A fitted model's guesses for possibly hypothetical materials (not simulated directly).

formula & space group & functional & rms Fermi velocity [×10⁵ m/s] \\
\hline
strontium lanthanum germanide Sr$_2$La$_3$Ge$_4$ & P2$_1$/c & ML-r2SCAN meta-GGA & 1.8 \\
Ge$_4$Pd$_2$O & Fd$\bar{3}$m & ML-r2SCAN meta-GGA & 5.6 \\
TaGa5FeCo8Ge & P4/mmm & ML-r2SCAN meta-GGA & 4.1 \\
intermetallic La$_2$AgMg$_3$ & P3m1 & ML-r2SCAN meta-GGA & 3.1 \\
Ca3Sc6Zn6IrRhAu4 & I4/mmm & ML-r2SCAN meta-GGA & 3.5 \\
intermetallic LaNiBeGa$_2$ & I$\bar{4}$m2 & ML-r2SCAN meta-GGA & 4.3 \\
zirconium gold oxide Zr$_3$Au$_3$O & Fd$\bar{3}$m & ML-r2SCAN meta-GGA & 2.2 \\
europium indium nitride Eu$_3$InN$_3$ & Pnma & ML-r2SCAN+rVV10 & 1.2 \\
Sn2AgAu & Pmc21 & ML-r2SCAN meta-GGA & 9 \\
intermetallic Mg$_5$Pt$_2$ & C2/m & ML-r2SCAN meta-GGA & 8 \\
lanthanum palladium germanide La$_2$Pd$_3$Ge$_2$ & C2/m & ML-r2SCAN meta-GGA & 4.4 \\
lutetium niobium nitride Lu$_2$Nb$_2$N$_3$ & C2/m & ML-r2SCAN meta-GGA & 4.2 \\
intermetallic HfZnNiIr & P6$_3$/mmc & ML-r2SCAN meta-GGA & 5.1 \\
TiNb14In & P4/mmm & ML-r2SCAN meta-GGA & 3.8 \\
TiGe$_9$Cu$_2$ & P4/mmm & ML-r2SCAN meta-GGA & 5.3 \\
CrCuIn6 & P4/mmm & ML-r2SCAN meta-GGA & 9 \\
Ba2La3Ga5Sn & P-6m2 & ML-r2SCAN meta-GGA & 3.0 \\
Y5Pd4Al6 & Immm & ML-r2SCAN meta-GGA & 3.7 \\
intermetallic SrLa$_3$Ni & Pmn2$_1$ & ML-r2SCAN+rVV10 & 2.0 \\
Zr$_5$Si$_2$P$_2$ & Cmce & ML-r2SCAN meta-GGA & 3.4 \\
intermetallic Mn$_5$Cu$_{10}$Ag$_3$Au$_2$ & R3m & ML-r2SCAN meta-GGA & 5.7 \\
intermetallic IrAu$_2$ & Fddd & ML-r2SCAN meta-GGA & 4.7 \\
gadolinium molybdenum oxide GdMoO$_2$ & P312 & ML-r2SCAN+U & 3.5 \\
PtAuP3 & C2/m & ML-r2SCAN meta-GGA & 4.7 \\